| crystal | space group | functional | K$_0$ [GPa] |
|---|---|---|---|
| KCaCu(O$_2$)F$_4$ | Cm, #8 | ML-PBEsol | 37 |
| HgMg$_3$Se$_4$ | P$\bar{4}$3m, #215 | ML-r2SCAN+rVV10 | 52 |
| HfZrRh$_2$Ge$_2$ | I4mm, #107 | ML-r2SCAN | 173 |
| NaAgF2 | Pnma | ML-r2SCAN | 54 |